Estimated by a model fitted to DFT

ML-HSE06 run on silicon, interstitial Ni atom immediately neighbouring an empty Si lattice site finished: Fermi-level-dependent binding energy at the conduction band's bottom = 1.5 eV
ML-HSE06 run on monoclinic ZrO2 in P21/c, V_O-F_i complex finished: binding energy for v_O(+1) + F_i(-1) → v_O–F_i(0) = 1.1 eV